| Compound | Symmetry | Functional | Remark | Result |
|---|---|---|---|---|
| In (101)–ZnAl₂O₄ (001) interface | - | ML-r2SCAN+rVV10 | this method failed a lab check | interfacial work of separation 0.52 J/m² |
| (010) AlCaON surface | Pmc2₁, no. 26 | ML-r2SCAN+rVV10 | - | E_vac − E_VBM 3.13 eV |
| (321) ZnCd₄Mg₁₁Te₁₆ surface | I4̄2m, no. 121 | ML-r2SCAN | - | surface energy σ 0.39 J/m² |
| Fe₂Zn₃Al₃Sc₂La₂ | Pmmn, no. 59 | ML-r2SCAN | - | Drude plasma energy ħΩ_p 1.84 eV |
| ZnGeAsP | Cc | ML-HSE06 | - | high-frequency dielectric constant 10.8 |
| InCs₈H₂₅ | Fm3̄m, no. 225 | ML-r2SCAN+rVV10 | - | formation energy from the elements -0.22 eV per atom |
| Al₀.₆₄Mg₀.₂₉Ta₀.₀₇O₁.₄₃ glass | - | an ML model of a learned potential | - | mass density (ρ) 3.48 g/cm³ |
| (311̄) AuZn₃ surface | Immm, no. 71 | ML-r2SCAN | - | surface energy σ 0.77 J/m² |
| Ga₂Te | P6₃/mmc, no. 194 | ML-PBEsol + SOC | - | resistivity ρ at 300 K 35.4 μΩ·cm |
| Zn0.125Mg0.875S0.875Te0.125/GaAs0.8125P0.1875 on In0.375Al0.625As(001) | - | ML-HSE06 + SOC | this method failed a lab check | conduction band offset Ec(GaAs₀.₈₁₂₅P₀.₁₈₇₅) − Ec(Zn₀.₁₂₅Mg₀.₈₇₅S₀.₈₇₅Te₀.₁₂₅) -0.59 eV |
| (114) Sr₃KBr₇ surface | Cmcm, no. 63 | ML-r2SCAN+D4 | - | surface energy σ 0.25 J/m² |
| Ru₂Ba₃P₄ | I4/mmm, no. 139 | ML-r2SCAN | - | bulk elastic modulus 53 GPa |